Rough figures, taken from calculations and perturbed at random.

In this work, the (2+/+) defect level above the top of the valence band for Al on Hf's site next to Ta on Hf's site in HfO2 (Pca21) at the approximate HSE06 level is about 0.51 eV.
Note on a Ru2Si/F-terminated diamond (110) Schottky contact (remark: this method failed its lab check): Schottky barrier to the conduction band with approximate r2SCAN with HSE06 band edges is about 1.12 eV.
Going by approximate r2SCAN+rVV10 with HSE06 band edges, the conduction band discontinuity ΔEc (positive if higher in WTe2) for a WTe2/WSeS van der Waals heterostructure should be 0.7 eV.
The approximate r2SCAN result for the ΔE_seg (In0.5Ga0.5As bulk → interface) of substitutional Si on the Al, Ga or In site at the In0.5Al0.5As/In0.5Ga0.5As(001) heterointerface (0.72 x 10^14 cm^-2) is about 0.00 eV.
For a C atom occupying a Si lattice site neighboring a vacant Si site in zinc-blende SiGe (atomically ordered alloy) (remark: C_Si–v_Si(-2) can rearrange into a lower defect; C_Si–v_Si can rearrange into a lower defect), the (-/2-) defect level above the top of the valence band at the approximate r2SCAN level of theory is about 0.27 eV.
In the approximate r2SCAN (Ansatz, on VASP's structure) description of the As-for-Ge substitution at plane 4, site 6 (2 Ge + 2 Si coordination) in wide sample 6 of the a-Ti0.50(Si,Ge)0.50-on-Si0.5Ge0.5 contact, the segregation energy relative to the bulk is about -0.58 eV.
Modelling Br in an interfacial interstitial site of the Ge-on-Si(111) heterostructure (1.95 x 10^14 cm^-2) (remark: another sort of site lies lower) with approximate HSE06, one finds that the ΔE_seg (bulk Si → interface) is -0.44 eV.
[approximate HSE06] The (0/-) defect level below the bottom of the conduction band for a Cu atom occupying a Ga lattice site neighboring Li in an interstitial position in GaAs is about 1.46 eV.
Using approximate HSE06, we find that the donor ionization energy (+/0) for a Zr atom occupying an Al lattice site neighboring a vacant Al site in AlN is 5.13 eV.
The approximate r2SCAN functional places the 3D migration energy barrier Em for Sn hopping between interstitial positions in bixbyite Sc2O3 (Ia-3, charge state +4) at 1.94 eV.
